Surrogate-model predictions

{"compound": "monoclinic ordered Hf0.5Zr0.5O2", "space_group": "Pc, no. 7", "system": "vacant Zr site next to Re replacing Hf, an ordered alloy", "method": "ML-estimated HSE", "binding energy (positive if they attract) (between neutral defects) [eV]": 5.34}
{"compound": "diamond cubic Si", "space_group": "Fd-3m, no. 227", "system": "Li interstitial next to a substitutional P atom", "method": "ML-predicted HSE", "binding energy (positive if they attract) (P_Si(+1) + Li_i(+1) + 2 e⁻ → P_Si–Li_i(0)) [eV]": -0.01}
{"compound": "α-quartz O2Si", "space_group": "P3221, no. 154", "system": "Na interstitial next to a Na interstitial", "method": "ML-HSE", "binding energy (positive if they attract) (between neutral defects) [eV]": 3.46}
{"compound": "theta-Al2O3", "space_group": "C2/m", "system": "W on Al's site next to interstitial Fe", "method": "estimated HSE", "binding energy (positive if they attract) (W_Al(+2) + Fe_i(+1) → W_Al–Fe_i(+3)) [eV]": -0.81}
{"compound": "wurtzite AlN", "system": "Hf replacing Al next to As replacing N", "method": "estimated HSE", "remark": "shallow levels aren't counted", "transition level above valence band (+3/+2) [eV]": 0.28}
{"compound": "tetragonal O2Zr", "space_group": "P42/nmc, no. 137", "system": "diffusion of the I_{O}-Va_{O} complex, 1- charge state", "method": "ML-estimated HSE", "migration barrier [eV]": 3.24}
{"compound": "TiC", "space_group": "Fm-3m", "system": "H migration by the vacancy mechanism, rock-salt, on Ti's site, paired with a vacancy of Ti", "method": "ML-r²SCAN", "migration barrier [eV]": 3.4}
{"compound": "anatase O2Ti", "space_group": "I41/amd, no. 141", "system": "Y replacing Ti next to B replacing Ti", "method": "ML-HSE", "remark": "shallow levels aren't counted", "transition level above valence band (0/-1) [eV]": 1.29}
{"compound": "diamond-cubic C", "space_group": "Fd-3m, no. 227", "system": "As hopping between interstitial positions, neutral charge state", "method": "surrogate r²SCAN", "migration barrier [eV]": 3.07}
{"compound": "zinc-blende InP", "system": "Ni interstitial next to Ca replacing In", "method": "ML-predicted HSE", "binding energy (positive if they attract) (Ca_In(-1) + Ni_i(0) → Ca_In–Ni_i(-1)) [eV]": 0.23}
{"compound": "wurtzite OZn", "space_group": "P63mc, no. 186", "system": "Zn interstitial next to a Li interstitial", "method": "ML-estimated HSE", "binding energy (positive if they attract) (Li_i(+1) + Zn_i(+2) → Li_i–Zn_i(+3)) [eV]": -0.82}
{"compound": "2H-MoS2", "space_group": "P63/mmc", "system": "Mg on Mo's site next to interstitial vanadium (V, which isn't a vacancy)", "method": "surrogate HSE", "remark": "shallow levels aren't counted", "transition level above valence band (0/-1) [eV]": 0.44}
{"compound": "bixbyite O3Sc2", "space_group": "Ia-3, no. 206", "system": "Ca hopping between interstitial positions, 2+ charge state", "method": "ML-estimated r²SCAN", "migration barrier [eV]": 1.72}
{"compound": "wurtzite GaN", "space_group": "P63mc, no. 186", "system": "Ni interstitial next to Ca replacing Ga", "method": "estimated HSE", "binding energy (positive if they attract) (between neutral defects) [eV]": 2.29}
{"compound": "2H-WS2", "space_group": "P63/mmc", "system": "Be on W's site next to Nb on W's site", "method": "estimated HSE", "remark": "shallow levels aren't counted", "transition level above valence band (0/-1) [eV]": 0.1}
{"compound": "WSe2", "space_group": "P63/mmc", "system": "H migration by the interstitial mechanism, bulk 2H, charge -1", "method": "surrogate r²SCAN", "migration barrier [eV]": 0.97}
{"compound": "cuprite (Cu2O)", "system": "Sn replacing Cu next to C replacing O", "method": "ML-predicted HSE", "binding energy (positive if they attract) (C_O(-1) + Sn_Cu(0) → C_O–Sn_Cu(-1)) [eV]": 1.62}
{"compound": "β-N4Si3", "space_group": "P63/m, no. 176", "system": "diffusion of the S_{N}-Va_{N} complex, neutral charge state", "method": "ML-predicted r²SCAN", "migration barrier [eV]": 5.26}
{"compound": "B1 MgO", "system": "C replacing O next to Al replacing Mg", "method": "ML-HSE", "remark": "shallow levels aren't counted", "transition level below conduction band (+1/0) [eV]": 3.73}
{"compound": "zinc-blende GaAs", "space_group": "F-43m", "system": "interstitial Cl next to interstitial N", "method": "ML-estimated HSE", "binding energy (positive if they attract) (Fermi level at mid-gap) [eV]": 1.39}
{"compound": "ferroelectric orthorhombic HfO2", "system": "O interstitial next to P replacing Hf", "method": "ML-HSE", "remark": "shallow levels aren't counted", "transition level above valence band (-1/-3) [eV]": 4.5}
{"compound": "ZnSe", "space_group": "F-43m", "system": "Zr migration by the interstitial mechanism, zinc-blende, charge +1", "method": "surrogate r²SCAN", "migration barrier [eV]": 1.48}
{"compound": "HfSiO4", "space_group": "I41/amd", "system": "La on Si's site next to interstitial H", "method": "ML-estimated HSE", "binding energy (positive if they attract) (between neutral defects) [eV]": 5.68}
{"compound": "3C-GaP", "system": "Mn interstitial next to Mn replacing Ga", "method": "ML-predicted HSE", "binding energy (positive if they attract) (between neutral defects) [eV]": 1.89}